Estimates from a network trained on simulations for materials that may not exist (not first-principles results).

When cubic Ba<sub>2</sub>NdNbO<sub>6</sub> [Fm-3m] is calculated with ML-r²SCAN+U (remark: without LO-TO splitting), the maximum zone-center phonon frequency (no LO-TO splitting) is 810 1/cm. When tetragonal Y<sub>4</sub>Np<sub>3</sub>O<sub>10</sub> [I4/mmm] is calculated with ML-r²SCAN (remark: without LO-TO splitting), the maximum zone-center phonon frequency (no LO-TO splitting) is 581 1/cm. When InAlSnO5 [P2/m] is calculated with ML-r²SCAN (remark: without LO-TO splitting), the maximum zone-center phonon frequency (no LO-TO splitting) is 817 1/cm. When triclinic NbTi<sub>2</sub>VO<sub>6</sub> [P1] is calculated with ML-r²SCAN+U (remark: without LO-TO splitting), the maximum zone-center phonon frequency (no LO-TO splitting) is 656 1/cm. When Sr2Ti2SnO8 [C2/m] is calculated with ML-r²SCAN (remark: without LO-TO splitting), the maximum zone-center phonon frequency (no LO-TO splitting) is 700 1/cm. We ran ML-r²SCAN on tetragonal SmRuAsC [P4/nmm] (remark: without LO-TO splitting) and found that its maximum zone-center phonon frequency (no LO-TO splitting) is 861 1/cm. When tetragonal LaAg<sub>2</sub>Si<sub>2</sub> [I4/mmm] is calculated with ML-r²SCAN (remark: without LO-TO splitting), the maximum zone-center phonon frequency (no LO-TO splitting) is 421 1/cm. We ran ML-r²SCANh on MgZnIn4Si2N8 [Pm] (remark: without LO-TO splitting) and found that its maximum zone-center phonon frequency (no LO-TO splitting) is 838 1/cm. When orthorhombic CsSbClF<sub>3</sub> [Pbca] is calculated with ML-r²SCAN (remark: without LO-TO splitting), the maximum zone-center phonon frequency (no LO-TO splitting) is 563 1/cm. We ran ML-r²SCAN on cubic Ir<sub>13</sub>Te<sub>3</sub> [Fd-3m] (remark: without LO-TO splitting) and found that its maximum zone-center phonon frequency (no LO-TO splitting) is 206 1/cm. When orthorhombic Al<sub>4</sub>CO<sub>4</sub> [Cmc2<sub>1</sub>] is calculated with ML-r²SCAN (remark: without LO-TO splitting), the maximum zone-center phonon frequency (no LO-TO splitting) is 933 1/cm. When monoclinic NiTeO<sub>4</sub> [P2/c] is calculated with ML-HSE (remark: without LO-TO splitting), the maximum zone-center phonon frequency (no LO-TO splitting) is 789 1/cm. We ran ML-r²SCAN on cubic La<sub>6</sub>Mg<sub>23</sub>P [Fm-3m] (remark: without LO-TO splitting) and found that its maximum zone-center phonon frequency (no LO-TO splitting) is 295 1/cm. We ran ML-r²SCAN on Sc2I2Cl [C2/m] (remark: without LO-TO splitting) and found that its maximum zone-center phonon frequency (no LO-TO splitting) is 294 1/cm. We ran ML-r²SCAN on monoclinic SrLaGa<sub>3</sub>OS<sub>6</sub> [P2<sub>1</sub>] (remark: without LO-TO splitting) and found that its maximum zone-center phonon frequency (no LO-TO splitting) is 610 1/cm. We ran ML-PBEsol+U on orthorhombic RbCuF<sub>3</sub> [Pnma] (remark: without LO-TO splitting) and found that its maximum zone-center phonon frequency (no LO-TO splitting) is 497 1/cm.